Q: What does ML-r²SCAN with HSE06 band edges give for Sc₃In/4H-SiC(0001) (remark: this method failed a lab check)?
A: The n-type Schottky barrier height is 1.1 eV.

Task: estimate the ML-r²SCAN and r²SCAN+rVV10 result for SbB₂O₃F₃ (space group No. 8).
Answer: static dielectric constant ε0 8

Q: What does ML-PBEsol give for the (111) surface of LiSr3Tl (space group Pmmn)?
A: The specific surface energy is 0.5 J m⁻².

Q: What does ML-r2SCAN give for Be2Fe on GaAs(001)?
A: The interface energy E_int is 2.0 J m⁻².